Predictions of a model fitted to DFT for materials that may not exist (not simulated directly)

SrSnGeO5 (P-1), point defect V_O / ML-HSE06 hybrid DFT (remark: further charges may be stable) / transition level above valence band (+1/0): 2.83 eV
ZrTiO4 (zirconium titanate) (P2/c), point defect H_i / ML-HSE06 hybrid DFT (remark: further charges may be stable) / transition level above valence band (+1/0): 3.97 eV
PbO (lead(II) oxide) (Pbcm), point defect Tl_Pb / ML-r2SCAN+rVV10 with HSE06 band edges (remark: further charges may be stable) / transition level above valence band (+1/0): 0.79 eV
GaAl3N4 (Cm), Ca on Ga's site / ML-r2SCAN with HSE06 band edges (remark: further charges may be stable) / transition level above valence band (+1/0): 0.59 eV
K2Mg3Te4 (Cm), point defect Te_Mg / ML-HSE06 hybrid DFT (remark: further charges may be stable) / transition level above valence band (+1/0): 0.73 eV
La3CuGeS7 (P63), point defect Mg_Cu / ML-r2SCAN with HSE06 band edges (remark: further charges may be stable) / transition level above valence band (+1/0): 2.60 eV
Sr2MgBN3 (P4/mmm), La on Sr's site / ML-DD-RSH-CAM (remark: further charges may be stable) / transition level above valence band (+1/0): 2.24 eV
BaGa2SiN4 (Pbca), point defect Ga_Ba / ML-r2SCAN with HSE06 band edges (remark: further charges may be stable) / transition level above valence band (+1/0): 1.81 eV
Sr6Pd5O15 (C2), point defect Br_O / ML-HSE06 hybrid DFT (remark: further charges may be stable) / transition level above valence band (+1/0): 1.34 eV
CaZn3P4N2 (Ia-3), O on N's site / ML-r2SCAN with HSE06 band edges (remark: further charges may be stable) / transition level above valence band (+1/0): 0.96 eV
Zr5Si3Ge2O20 (P21), point defect V_Zr / ML-r2SCAN with HSE06 band edges (remark: further charges may be stable) / transition level above valence band (+1/0): 1.34 eV
BNSO5F2 (P1), point defect Cl_O / ML-HSE06 hybrid DFT (remark: further charges may be stable) / transition level above valence band (+1/0): 1.55 eV
BaPoO3 (P21/m), point defect V_O / ML-HSE06 hybrid DFT (remark: further charges may be stable) / transition level above valence band (+1/0): 1.77 eV
HgIn4P4S (R3m), point defect Sn_In / ML-DD-RSH-CAM (remark: further charges may be stable) / transition level above valence band (+1/0): 1.28 eV
Pr2(HPO3)3·H2O (P21/c), point defect C_O / ML-HSE06 hybrid DFT (remark: further charges may be stable; 4f levels left out) / transition level above valence band (+1/0): 3.16 eV
Cd2OSe (I-42d), F on O's site / ML-HSE06 hybrid DFT (remark: further charges may be stable) / transition level above valence band (+1/0): 0.82 eV
Ga3ScN4 (Pm), point defect V_N / ML-DD-RSH-CAM (remark: further charges may be stable) / transition level above valence band (+1/0): 3.26 eV
Cu6Zn3Sn3Se4S8 (Cm), Al on Cu's site / ML-r2SCAN with HSE06 band edges (remark: further charges may be stable) / transition level above valence band (+1/0): 0.86 eV
Ag2CdGeTe3Se (Cm), Sm on Cd's site / ML-HSE06 hybrid DFT (remark: further charges may be stable; 4f levels left out) / transition level above valence band (+1/0): 0.65 eV
Ag3SbSeO3 (R3c), point defect C_Sb / ML-DD-RSH-CAM (remark: further charges may be stable) / transition level above valence band (+1/0): 0.56 eV
SnGeO4 (Cmmm), point defect H_i / ML-HSE06 hybrid DFT (remark: further charges may be stable) / transition level above valence band (+1/0): 2.98 eV
GaIn4P5 (Pmma), point defect P_Ga / ML-HSE06 hybrid DFT (remark: further charges may be stable) / transition level above valence band (+1/0): 0.91 eV
HgGa4Sb4Te (R3m), vanadium-for-Ga substitution / ML-r2SCAN+rVV10 with HSE06 band edges (remark: further charges may be stable) / transition level above valence band (+1/0): 0.01 eV
YVO4 (yttrium orthovanadate) (I41/a), point defect H_i / ML-DD-RSH-CAM (remark: further charges may be stable) / transition level above valence band (+1/0): 2.65 eV